Calculated results with some random noise added

approximate HSE06 predicts that yttrium at the hafnium position paired with tungsten at the hafnium position in monoclinic hafnium oxide (P2$_1$/c, #14) has an E$_b$ for neutral pair from neutral constituents (energy cost of separating the pair) of 3.3 eV.

approximate HSE06 gives diffusion of interstitial germanium in cubic silicon carbide (SiC) (F$\bar{4}$3m, #216) (3C, charge state +4) an energy barrier for three-dimensional migration of 4.19 eV.

approximate HSE06 predicts that magnesium at the aluminum position paired with carbon at the nitrogen position in 2H-aluminum nitride has an E$_b$ for neutral pair from neutral constituents (energy cost of separating the pair) of 0.91 eV.

approximate HSE06 predicts that lanthanum at the zirconium position paired with carbon at the oxygen position in monoclinic HZO (HfZrO$_4$) (Pc, #7) (ordered alloy) (remark: the host may rearrange around C_O–La_Zr(+3)) has an E(+3/+1) - E$_{VBM}$ of 2.91 eV.